Compound	Symmetry	Method	Electron effective mass [m₀]
Bi4 Cl2 S8 Sc1 Y1	No. 123	ML-r2SCAN	0.247
Ga3MoO6	P21/m	ML-r2SCAN+U	0.34
Br19 Cl7 Co3 Mg6 Ti3	No. 162	ML-r2SCAN+U+rVV10	17.7
Ca1 Co1 F6 Zn1	No. 163	ML-r2SCAN+U	30
Cu2 N4 O4 S1 Te3	No. 2	ML-r2SCAN+rVV10	2.53
Be1 O4 Rh2	No. 227	ML-r2SCAN	0.74
Ca2 Fe1 Hf2 O7	No. 113	ML-r2SCAN	1.00
C₂₀H₂₈MgCs₂O₂₆	No. 12	ML-r2SCAN+rVV10	6.2
C₄H₁₂NiO₉	No. 9	ML-r2SCAN+U+rVV10	21.0
HgPoO3	R-3	ML-HSE06 with spin-orbit coupling where it matters, over all directions	0.70
Be3 La9 S21 Ta1 V2	No. 83	ML-r2SCAN	2.46
Ca1 Ge1 O5 Sn1	No. 15	ML-r2SCAN	0.36
Bi5 Fe3 La3 Lu1 O27 Ti3	No. 15	ML-r2SCAN+U	1.00
orthorhombic Ag₈GeS₆	-	ML-r2SCAN	0.204
Ag1 S1 Sc1 Se1	No. 166	ML-r2SCAN+rVV10	0.95
Ca2 O1 P2 Ti1	No. 15	ML-r2SCAN	0.94